# ML estimates for known or invented materials

Within ML-r2SCAN, SrMgRb (space group P4/nmm) is found to have a σ_abs/V for a small spherical nanoparticle in water at λ = 400–700 nm of 58.8 μm²/μm³. Ba2Pt3CuSb4 (space group P-4m2) was studied in ML-r2SCAN, where its reflectivity at 633 nm equals 43.5 %.